These calculated values have been blurred a little, so none is exact

{"compound": "alpha-quartz germanium oxide", "space_group": "P3121", "system": "B at the Ge position (B_Ge)", "method": "approximate DFT-HSE06", "trap level Et − Ev (0/-1) [eV]": 2.62}
{"compound": "zinc blende cadmium(II) telluride", "space_group": "F-43m", "system": "F at the Te position (F_Te)", "method": "approximate DFT-HSE06", "trap level Et − Ev (+1/-1) [eV]": 1.77}